Approximate values from a learned model for real and hypothetical materials (not calculations).

Calculations on a film of Ba₂In₂O₅(100) on trigonal SiO₂(011̄1) with ML-r²SCAN+rVV10 (remark: this method failed a lab check) yield a separation work of 2.47 J m-2.
With ML-r²SCAN+rVV10, we obtain for a film of TbHg(100) on MgGeN₂(010) (remark: this method failed a lab check) a separation work of 3.08 J m-2.
Calculations on Fm-3m SrTe(100) on F-43m TiPtGe(110) with ML-r²SCAN+rVV10 (remark: this method failed a lab check) yield a separation work of 1.11 J m-2.
Calculations on P63/mmc RhTe(10-10) on I41md TaP(101), fit 2 with ML-r²SCAN+rVV10 (remark: this method failed a lab check) yield a separation work of 1.92 J m-2.
With ML-r²SCAN+rVV10, we obtain for a film of TbAsO₄(110) on Ni₂Si(100) (remark: this method failed a lab check) a separation work of 1.36 J m-2.
With ML-r²SCAN+rVV10, we obtain for a film of TiNb₃O₆(101̄1) on RbYS₂(101̄4) (remark: this method failed a lab check) a separation work of 0.91 J m-2.
Calculations on C2/m Ga2O3(100) on P4/nmm LaOF(100), fit 2 with ML-r²SCAN+rVV10 (remark: this method failed a lab check) yield a separation work of 0.88 J m-2.
Calculations on P-4m2 CdZnTe2(100) [zincblende (110)] on Pca21 HfO2(110) with ML-r²SCAN+rVV10 (remark: this method failed a lab check) yield a separation work of 0.65 J m-2.
Calculations on a film of ErSb(100) on ZrOS(110) with ML-r²SCAN+rVV10 (remark: this method failed a lab check) yield a separation work of 0.89 J m-2.
With ML-r²SCAN+rVV10, we obtain for a film of ScAl₃(100) on CdSnP₂(100) (remark: this method failed a lab check) a separation work of 1.63 J m-2.
With ML-r²SCAN+rVV10, we obtain for P21/c BaO2H2(001) on Pbca HfO2(001), fit 2 (remark: this method failed a lab check) a separation work of 1.30 J m-2.
With ML-r²SCAN+rVV10, we obtain for a film of BeTe(110) on CdS(100) (Fm3̄m) (remark: this method failed a lab check) a separation work of 0.56 J m-2.
With ML-r²SCAN+rVV10, we obtain for a film of MoP(101̄1) on PtAl(111), coincidence cell 4 (remark: this method failed a lab check) a separation work of 3.54 J m-2.
With ML-r²SCAN+rVV10, we obtain for a film of FePt(001) on La₂TiO₅(010) (remark: this method failed a lab check) a separation work of 1.49 J m-2.
Calculations on Pm-3m Ca3BiN(100) on Fm-3m Mg2Sn(110), fit 2 with ML-r²SCAN+rVV10 (remark: this method failed a lab check) yield a separation work of 1.15 J m-2.
With ML-r²SCAN+rVV10, we obtain for P-62m TaN(11-20) on C2/m GaTe(20-1) (remark: this method failed a lab check) a separation work of 0.32 J m-2.